Compound; Space group; Case; Theory; Remark; Result
amorphous silicon tin oxynitride (Sn/(Si+Sn) = 0.5, N/(N+O) = 0.16); -; -; ML-r2SCAN+rVV10; a learned potential made the glass; energy of formation ΔE_f -2.08 eV/atom
aluminum (001) on a TiSi-terminated pentatitanium trisilicide (10−11) (Mn5Si3 structure) substrate; -; -; ML-r2SCAN+rVV10; this method failed a lab check; interfacial cleavage energy 2.72 J m⁻²
EuCu₃O₄; Pm-3n, #223; -; ML-r²SCAN; -; rigidity modulus 59 GPa
palladium (111) on a TaN-terminated tantalum nitride (0001) (ε-TaN structure) substrate; -; -; ML-r2SCAN+rVV10; this method failed a lab check; interfacial cleavage energy 2.57 J m⁻²
SrMg₅Ni₂ (110); Im-3m, #229; -; ML-GGA-PBEsol; -; electron work function 3.28 eV
Nb₂CS₂/single-layer tungsten diselenide; -; -; ML-r2SCAN+rVV10; -; work of separation without relaxation 0.36 J m⁻²
CdIn2Cl8; C2/m; -; ML-r2SCAN+rVV10; -; effective mass of holes 3.5 m₀
PtB (platinum monoboride); Cmcm, #63; boron diffusion via vacancies, path: the easiest; ML-r2SCAN on a learned potential's paths; -; migration energy barrier 1.13 eV
Li₂Cr₅Cu₃Pt₂Au₃O₂₅; Cmc2₁, #36; -; ML-r2SCAN+U; -; E_form -1.21 eV/atom
NiZrO₃ (201); Pnma, #62; -; ML-r²SCAN; -; ionization potential (IP) 5.71 eV
Mg₂Ag₅Co₅; C2/m, #12; -; ML-r²SCAN; -; E_form 0.13 eV/atom
TlAc2PuO8; P2/m; Pu migration by the vacancy mechanism, charge: 3, path: the easiest; ML-r2SCAN on a learned potential's paths; -; migration energy barrier 2.79 eV